Surrogate-model predictions

Compound & Functional & Remark & Work of separation [J/m²] \\
\hline
film of MoP(10$\bar{1}$0) [P$\bar{6}$m2] on CsPbBr$_3$(100) [Pm$\bar{3}$m] & surrogate r²SCAN+rVV10 & this method failed a lab check: work of separation & 0.52 \\
P-6m2 WN(10-10) on Fd-3m ZnRh2O4(110) & surrogate r²SCAN+rVV10 & this method failed a lab check: work of separation & 2.08 \\
film of W$_2$B(101) [I4/mcm] on In(001) [I4/mmm] & surrogate r²SCAN+rVV10 & - & 2.79 \\
film of FeRh(111) [Pm$\bar{3}$m] on MgCl$_2$(0001) [P$\bar{3}$m1] & surrogate r²SCAN+rVV10 & this method failed a lab check: work of separation & 0.46 \\
interface between Ca(111) and Zr-terminated SrZrO$_3$(101) & surrogate r²SCAN+rVV10 & this method failed a lab check: a work of adhesion's change between two substrates & 1.2 \\
film of Mo$_2$C(101) [Pbcn] on CrO$_2$(110) [P4$_2$/mnm] & surrogate r²SCAN+rVV10 & - & 2.92 \\
film of Ti$_3$Al(0001) [P6$_3$/mmc] on Fe$_2$O$_3$(0001) [R$\bar{3}$c] & surrogate r²SCAN+rVV10 & this method failed a lab check: work of separation & 3.23 \\
film of TiO(001) [C2/m] on LuMg(100) [Pm$\bar{3}$m] & surrogate r²SCAN+rVV10 & - & 2.86 \\
film of HfB$_2$(10$\bar{1}$1) [P6/mmm] on Pb(111) [Fm$\bar{3}$m] & surrogate r²SCAN+rVV10 & - & 1.68 \\
film of NbAs(001) [I4$_1$md] on Cd$_2$GeAs$_4$(001) [Pnma] & surrogate r²SCAN+rVV10 & this method failed a lab check: work of separation & 2.52 \\
film of ZrSi(001) [Cmcm] on CuPN$_2$(110) [I$\bar{4}$2d] & surrogate r²SCAN+rVV10 & this method failed a lab check: work of separation & 2.47 \\
film of Mo$_2$N(101) [I4$_1$/amd] on Cr$_3$C$_2$(001) [Pnma] & surrogate r²SCAN+rVV10 & - & 5.07 \\